Estimates for ideal, clean interfaces

At the surrogate r2SCAN+rVV10 level, NiS(11-20) grown on Cr₃C₂(101) shows a work of separation of 2.64 J/m².

According to surrogate r2SCAN+rVV10, Fm-3m NbC(100) on I-42m V3S(100) has a work of separation of 3.49 J/m².